ML estimates for possibly hypothetical materials (not first-principles results)

ML-r2SCAN meta-GGA run on TiZr2N2 (C2/m, no. 12) finished: Im ε_inter at ħω = 5 eV = 6.84
ML-r2SCAN meta-GGA run on La2RuIr4Ga3 (P-4m2) finished: Im ε_inter at ħω = 5 eV = 8.01
ML-r2SCAN meta-GGA run on GaZn2Li9 (P4/mmm, no. 123) finished: Im ε_inter at ħω = 5 eV = 2.38
ML-r²SCAN+rVV10 run on TaSeS (R3m, no. 160) finished: Im ε_inter at ħω = 5 eV = 10.3
ML-r2SCAN meta-GGA run on Ca2Ga9CuNi6Pd3 (P4mm) finished: Im ε_inter at ħω = 5 eV = 6.76
ML-r2SCAN meta-GGA run on WPd15Co9Fe2Mn3 (P4/mmm, no. 123) finished: Im ε_inter at ħω = 5 eV = 6.01
ML-r2SCAN meta-GGA run on MgRu3Sc2 (P63/mmc, no. 194) finished: Im ε_inter at ħω = 5 eV = 7.21
ML-r2SCAN meta-GGA run on Pd2SrSi (Cmcm, no. 63) finished: Im ε_inter at ħω = 5 eV = 4.62
ML-r2SCAN meta-GGA run on Cu3RhMg4 (P4/mmm, no. 123) finished: Im ε_inter at ħω = 5 eV = 3.98
ML-r2SCAN meta-GGA run on RhCo2Mg14Y7 (P4/mmm, no. 123) finished: Im ε_inter at ħω = 5 eV = 4.06
ML-r2SCAN meta-GGA run on RhPtSc2Zr2 (Pnma, no. 62) finished: Im ε_inter at ħω = 5 eV = 10.0
ML-r2SCAN meta-GGA run on Sn3Cu3Zn2Mg4 (Pnn2, no. 34) finished: Im ε_inter at ħω = 5 eV = 3.91
ML-r2SCAN meta-GGA run on GaAg2Y (R-3m, no. 166) finished: Im ε_inter at ħω = 5 eV = 6.68
ML-r2SCAN meta-GGA run on Sc6C2PSe3 (C2/m) finished: Im ε_inter at ħω = 5 eV = 8.9
ML-r2SCAN meta-GGA run on Nb3Ta3Si4Ge2Sb6 (Pmmm, no. 47) finished: Im ε_inter at ħω = 5 eV = 17.9
ML-r2SCAN meta-GGA run on AuPt3Ba2Si4 (P-4m2, no. 115) finished: Im ε_inter at ħω = 5 eV = 6.95